Estimated by a model fitted to DFT

1. HfO2 [Pca21, orthorhombic], N dopant on an O site adjacent to a Hf vacancy defect (N_O–Vac_Hf): ML-predicted HSE (remark: shallow levels aren't counted) transition level above valence band (-1/-3) 2.95 eV
2. tungstenite (WS2) [P63/mmc, hexagonal], Sn dopant on a W site adjacent to a W vacancy defect (Sn_W–Vac_W): ML-estimated HSE (remark: shallow levels aren't counted) transition level above valence band (-2/-3) 1.22 eV
3. monoclinic Ga2O3, Sb dopant on a Ga site adjacent to a Si dopant on an O site (Sb_Ga–Si_O): ML-HSE (remark: shallow levels aren't counted) transition level above valence band (+1/0) 2.76 eV
4. Si2N2O [Cmc21, orthorhombic], S dopant on an O site adjacent to a Ta dopant on a Si site (S_O–Ta_Si): ML-predicted HSE (remark: shallow levels aren't counted) transition level above valence band (+2/+1) 0.19 eV
5. α-Al2O3, F dopant on an O site adjacent to a Nb dopant on an Al site (F_O–Nb_Al): surrogate HSE (remark: shallow levels aren't counted) transition level above valence band (+2/+1) 4.4 eV
6. beta-SiC, Ge dopant on a Si site adjacent to a Zn dopant on a C site (Ge_Si–Zn_C): ML-HSE (remark: shallow levels aren't counted) transition level above valence band (+2/+1) 0.09 eV
7. h-BN, zinc substitutional on boron adjacent to an oxygen substitutional on nitrogen: surrogate HSE (remark: shallow levels aren't counted) transition level above valence band (+1/0) 0.38 eV
8. cubic Sc2O3 [Ia-3, cubic], scandium divacancy (Vac_Sc–Vac_Sc): ML-HSE (remark: shallow levels aren't counted) transition level above valence band (-4/-6) 2.72 eV
9. AlN, Ga dopant on a N site adjacent to a Re dopant on an Al site (Ga_N–Re_Al): estimated HSE (remark: shallow levels aren't counted) transition level above valence band (+6/+5) 0.15 eV
10. monoclinic ZrO2, B dopant on a Zr site adjacent to an interstitial Cl atom (B_Zr–Cl_i): estimated HSE (remark: shallow levels aren't counted) transition level above valence band (+3/+2) 0.49 eV
11. Si, Ge at a substitutional site adjacent to Pd at a substitutional site (Ge_Si–Pd_Si): ML-predicted HSE (remark: shallow levels aren't counted) transition level above valence band (+2/+1) 0.02 eV
12. rutile GeO2 [P42/mnm], vacancy of O next to interstitial Mn: surrogate HSE (remark: shallow levels aren't counted) transition level above valence band (+2/+1) 2.35 eV